According to ML-r2SCAN+rVV10, NaGeAs (P63mc) has an ab-plane effective electron mass of 0.205 m0.